tetragonal InGaN2 (space group I-42d, no. 122), N-on-In antisite defect | ML-r2SCAN with HSE06 band edges (remark: further charges may be stable) | transition level above valence band (+1/0) 1.26 eV
Cd3ZnSe4 (space group P-43m), Al on Zn's site | ML-r2SCAN with HSE06 band edges (remark: further charges may be stable) | transition level above valence band (+1/0) 1.68 eV